Estimates from a network trained on simulations for materials that may not exist (not calculations):

Within ML-r2SCAN, Cu2GaAl2 [P-3m1] is found to have a DOS(EF) of 0.217 per eV per atom. Within ML-r2SCAN, ZrGa2Ru3 [C2/c] is found to have a reflectance (λ = 633 nm) of 52.3 %. YAgBi2 [I-42m] was studied in ML-r2SCAN, where its daylight transmission at 10 nm thickness equals 19.8 %. Mg7In4 [P-6m2] was studied in ML-r2SCAN, where its ε″ (interband, 3 eV) equals 9.4. Within ML-r²SCAN+rVV10, La4AsBi4 [C2/m] is found to have a DOS at EF with SOC of 0.424 per eV per atom. CaH2P4O12 [P21/c] was studied in ML-r2SCAN, where its energy of zero-point lattice vibrations equals 120 meV/atom. PNiAtO6 [P312] was studied in ML-r²SCAN+U, where its maximum sphere-projected spin moment equals 1.68 μ_B. Sc6SbAs2N3 [C2/m] was studied in ML-r2SCAN, where its E_coh (SOC) equals 5.53 eV per atom. Ge3SiH4 [P2/m] was studied in ML-r²SCAN shifted to the HSE06 gap + spin-orbit coupling, where its refractive-index anisotropy at 589 nm equals 0.62. Within ML-B3LYP, BiCu16Be7AlGe7S32 [Cm] is found to have an average volume per atom of 17.8 Å^3/atom. Within ML-r2SCAN, CaTiMn3Ni2 [P4/mmm] is found to have a bulk modulus divided by modulus of rigidity of 1.88. Within ML-r2SCAN, a neutral missing P atom (v(P)) in Sn3(BO3)P [P63/mmc] (P-rich conditions) is found to have a change in total magnetic moment of 0.83 μ_B.